orthorhombic CaMn2Pd5 [Immm] / ML-r²SCAN / g(EF): 0.32 per eV per atom
WNiCo6 [Pmm2] / ML-r²SCAN / g(EF): 0.9 per eV per atom